Estimated by a model fitted to DFT

* wurtzite GaN (P63mc), first-neighbour pair formed by one Se atom in place of a host N atom and Cl on the N sublattice: surrogate HSE06 binding energy for Cl_N(+2) + Se_N(+1) → Cl_N–Se_N(+3) -0.81 eV